Estimated by a model fitted to DFT

We ran ML-HSE06 on the La_Hf-Na_Hf complex in monoclinic HfO2 and found that its binding energy (positive if they attract) (between neutral defects) is 0.99 eV.

When P replacing an As atom beside a Na_B substitution in zinc-blende BAs is calculated with ML-HSE06, the stabilization energy of the pair in Na_B(0) + P_As(0) → Na_B–P_As(0) is 0.84 eV.

When a single B atom replacing Si paired with a single N interstitial at nearest-neighbour distance in α-quartz SiO2 is calculated with estimated HSE06, the association energy for B_Si(-1) + N_i(0) → B_Si–N_i(-1) is 0.57 eV.

We ran estimated HSE06 on the first-neighbour pair formed by Sb at a site normally held by Zr and La at a site normally held by Zr in HfZrO4 [Pc] (an ordered alloy) and found that its energy released by the reaction La_Zr(-1) + Sb_Zr(+1) → La_Zr–Sb_Zr(0) is 0.3 eV.

We ran surrogate HSE06 on Mg at a site normally held by Si as a nearest neighbour of a single Te atom replacing O in Si2N2O [Cmc21] (remark: shallow levels aren't counted) and found that its E(+1/0) − E_VBM is 2.13 eV.

When S(i) in charge state 0 in GaP (zinc-blende) is calculated with ML-estimated r2SCAN, the migration barrier is 1.02 eV.

We ran ML-predicted HSE06 on substitutional Ba on the In site in the first coordination shell of a single Ge atom replacing Ga in InGaZnO4 [P2/m] (an ordered alloy) and found that its binding energy (Fermi level at the valence band's top) is -0.09 eV.

When Ca on Al's site next to Sn on Al's site in wurtzite AlN is calculated with ML-HSE06, the energy released by the reaction Ca_Al(-1) + Sn_Al(-1) → Ca_Al–Sn_Al(-2) is -0.23 eV.

When the nearest-neighbour pair of one Zr atom in place of a host Ga atom and a single Lu atom replacing Ga in wurtzite GaN is calculated with ML-predicted HSE06, the binding energy of the pair in charge state +1 is 0.06 eV.

We ran ML-r2SCAN on migration of interstitial K in BN [F-43m] (zinc-blende, charge +1) and found that its hopping barrier for long-range diffusion is 1.68 eV.

When As on F's site next to interstitial Mn in fluorite CaF2 is calculated with ML-estimated HSE06, the binding energy of the +6 complex is -1.7 eV.

We ran surrogate HSE06 on vacancy-mediated Mn diffusion in Al2O3 [R-3c] (corundum, on Al's site, paired with a vacancy of Al, charge -1) and found that its migration barrier is 2.76 eV.

When S at a P site next to an Y atom occupying an In site in zinc-blende InP [F-43m] is calculated with estimated HSE06, the binding energy at E_F = mid-gap is 0.15 eV.

We ran ML-estimated r2SCAN on S on the O site paired with a O vacancy [+2] in Y3Al5O12 [Ia-3d] (garnet) and found that its long-range migration barrier is 1.78 eV.

When a complex of As replacing a N atom and Ga at a Si site in beta-Si3N4 is calculated with ML-estimated HSE06, the association energy for As_N(+1) + Ga_Si(0) → As_N–Ga_Si(+1) is 1.93 eV.

When vanadium hopping between interstitial positions in wurtzite BeO [P63mc, #186] (2+ charge state) is calculated with ML-estimated DFT (r2SCAN), the migration barrier is 2.05 eV.

When O at a site normally held by Si as a nearest neighbour of substitutional In on the Si site in silicon is calculated with ML-estimated HSE06 (remark: shallow levels aren't counted), the E(0/-1) − E_VBM is 0.99 eV.

We ran ML-HSE06 on one La atom in place of a host Zr atom adjacent to interstitial Cr in monoclinic ZrO2 [P21/c] (remark: shallow levels aren't counted) and found that its transition level above valence band (-1/-2) is 4.96 eV.

When a complex of one Ti atom in place of a host La atom and the W-on-Al substitution at nearest-neighbour separation in rhombohedral LaAlO3 [R-3c] is calculated with ML-HSE06, the binding energy, neutral complex from neutral partners is 0.69 eV.

We ran estimated HSE06 on Ag at a site normally held by Sn directly beside In on the Sn sublattice in rutile SnO2 [P42/mnm] and found that its pair binding energy (Ag_Sn(-3) + In_Sn(-1) → Ag_Sn–In_Sn(-4)) is -1.18 eV.

When Be on Mo's site next to Sn on Mo's site in 2H-MoS2 [P63/mmc] is calculated with ML-predicted HSE06 (remark: shallow levels aren't counted), the E(-2/-3) − E_VBM is 1.34 eV.

We ran surrogate HSE06 on a nearest-neighbor pair of substitutional B on the Ga sublattice and a B_Ga substitution in β-Ga2O3 (remark: shallow levels aren't counted) and found that its +2/+1 thermodynamic level (from VBM) is 0.53 eV.

We ran ML-HSE06 on Hf on Ce's site next to interstitial H in fluorite CeO2 (remark: shallow levels aren't counted) and found that its +1/0 level relative to the VBM is 3.41 eV.

We ran ML-estimated HSE06 on the P_O–V_O complex in the -1 charge state in bixbyite In2O3 and found that its migration barrier is 3.01 eV.